Machine-learning estimates for real and hypothetical materials (not first-principles results):

ML-HSEsol run on Th11CdSn4Mg16 (Cm) finished: predicted bandgap energy = 0.00 eV
ML-HSE06 run on Ti3FeB2O9 (Cmcm) finished: predicted bandgap energy = 1.73 eV
ML-G0W0 with spin-orbit coupling run on C15H9BrCl2O (P-1) finished: predicted bandgap energy = 4.57 eV
ML-HSE06 run on Cs2MgO3 (C2/m) finished: predicted bandgap energy = 4.13 eV
ML-HSE06 run on RaCa(SeO4)2 (R-3) finished: predicted bandgap energy = 6.06 eV
ML-HSE06 run on BiCuSn4Se8 (P63/mmc) finished: predicted bandgap energy = 0.00 eV
ML-HSE06 run on Cd2FeS4 (Cmmm) finished: predicted bandgap energy = 0.20 eV
ML-HSE06 run on Li4Ta2Ti4V3N15 (Cmc21) finished: predicted bandgap energy = 1.57 eV
ML-HSE06 run on zirconium(IV) carbonate (C2/c) finished: predicted bandgap energy = 5.42 eV
ML-HSE06 run on NaCoZn2H8 (P-3) finished: predicted bandgap energy = 4.00 eV
ML-HSE06 run on AlHf4N2S (P-6m2) finished: predicted bandgap energy = 0.00 eV
ML-HSE06 run on YbCrSc (P4/nmm) finished: predicted bandgap energy = 0.00 eV
ML-HSE06 run on Gd3InS6 (Pnnm) finished: predicted bandgap energy = 1.78 eV
ML-GW (G0W0@HSE06) run on LiBe2AlS4 (I4/m) finished: predicted bandgap energy = 5.36 eV
ML-HSE06 run on Li5Ti3Bi5C2O20 (P63) finished: predicted bandgap energy = 3.88 eV
ML-HSE06 run on Sr5Ca2Fe6P2O20 (P-4) finished: predicted bandgap energy = 1.39 eV
ML-HSE06 run on SeBr6 (Im-3m) finished: predicted bandgap energy = 1.04 eV
ML-HSE06 run on BaMg(TeO3)2 (C2/c) finished: predicted bandgap energy = 4.50 eV
ML-HSE06 run on Nb2KrF12 (P-1) finished: predicted bandgap energy = 5.57 eV
ML-HSE06 run on LiBa4AlP4 (Cm) finished: predicted bandgap energy = 1.29 eV
ML-HSE06 run on Sn4TeSe2S (P2/m) finished: predicted bandgap energy = 0.00 eV
ML-HSE06 run on InFe(CO3)2 (R-3) finished: predicted bandgap energy = 3.20 eV
ML-HSE06 run on ThGe2O6 (P-1) finished: predicted bandgap energy = 5.42 eV
ML-HSE06 run on KMg4Al9Si9O36 (P1) finished: predicted bandgap energy = 6.31 eV
ML-HSE06 run on Hf2Pt3Cu (R-3) finished: predicted bandgap energy = 0.00 eV
ML-HSE06 run on calcium peroxide (Fm-3m) finished: predicted bandgap energy = 5.02 eV
ML-HSE06 run on C8Cs10N4O5 (P-1) finished: predicted bandgap energy = 3.99 eV
ML-GW (G0W0@r2SCAN) run on CaInSbO (P63mc) finished: predicted bandgap energy = 1.53 eV
ML-GW (G0W0@r2SCAN) run on Ba3Mg3SiGeO2 (P1) finished: predicted bandgap energy = 0.88 eV
ML-HSE06 run on KLaCr2O8 (P21/c) finished: predicted bandgap energy = 4.13 eV
ML-HSE06 run on Li3Zr4SbO12 (R3) finished: predicted bandgap energy = 5.65 eV
ML-G0W0 with spin-orbit coupling run on PuP2H6CO8 (P21/c) finished: predicted bandgap energy = 4.50 eV